Estimates, from a fitted model

For each compound: ML-estimated Debye temperature [K]; ML-estimated shear modulus [GPa]; ML-estimated point of fusion [K]; ML-estimated mean atomic volume [Å³]
YRe2SiN: 343 100 2200 15.10
La2P3: 315 39 1900 24.2
Re0.31P0.69: 554 150 2000 14.51
TlZnTeClO4: 217 17 1000 18.54
Nd2Pt3Ge5: 271 50 1500 18.70
SrCo2In9: 210 30 900 23.1
YbRh4Ge2: 282 62 1700 15.40
CrTeBiO: 174 24 1200 20.4